The numbers that follow are not calculations or measurements: all are machine-learned estimates of what the specified method would give. Some random noise has been added.

The segregation energy that ML-predicted r²SCAN assigns to YGe on Si(110) with the Zn-on-Si substitution at the interface (remark: an idealized interface) is -1.71 eV.
Using ML-predicted r²SCAN, we find that the energy of segregation (dopant at the optimal interface site minus dopant in the semiconductor) for amorphous Al$_{0.6}$Nd$_{0.4}$O$_{1.5}$ on Si(001) with an extra Zn atom between lattice sites at the interface (remark: an idealized interface; a learned potential made the glass) is about -0.6 eV.
We report the ML-predicted r²SCAN solute segregation energy (energy with the dopant at its preferred interface site less that with it in the semiconductor) for one Pt atom in an interstitial position at the boundary between Si(001) and a film of Er$_{5}$Si$_{3}$ (remark: an idealized interface) as about -3.3 eV.
Estimated best-site segregation energy for the Ag_i defect at an interface site in the NbAl$_{3}$/Si(001) stack (remark: an idealized interface) (ML-predicted r²SCAN): -0.7 eV.
Method: ML-predicted r²SCAN; property: segregation energy (dopant energy at the best interface site minus that inside the semiconductor); structure: the Ti_i defect at the interface between amorphous La$_{0.9}$Ga$_{0.1}$O$_{1.5}$ and SiGe(001) (remark: an idealized interface; a learned potential made the glass); value: about -4.65 eV.
The interfacial segregation energy (energy at the preferred interface site, taking the semiconductor interior as zero) that ML-predicted r²SCAN assigns to RhGe on SiGe(110) with Te on the Si sublattice at the interface (remark: an idealized interface) is -2.5 eV.
What does ML-predicted r²SCAN give for the best-site segregation energy (interface minus semiconductor interior) of S on a host lattice site in the interfacial region of amorphous Sc$_{2}$O$_{3}$/Si$_{3}$Ge(001) (remark: an idealized interface; a learned potential made the glass)? -1.7 eV.
ML-predicted r²SCAN predicts the segregation energy for one Be atom in place of a host Si atom at the interface that SiGe(110) forms with HfN (remark: an idealized interface) to be 0.00 eV.
Based on ML-predicted r²SCAN, the segregation energy per dopant atom for a single Mg atom replacing Ge at the junction of WGe$_{2}$ and Ge(111) (remark: an idealized interface) is estimated at -1.8 eV.
We report the ML-predicted r²SCAN best-site segregation energy (interface minus semiconductor interior) for S occupying one Si site sitting between the Nb$_{3}$Rh film and the Si(001) surface (remark: an idealized interface) as -2.09 eV.
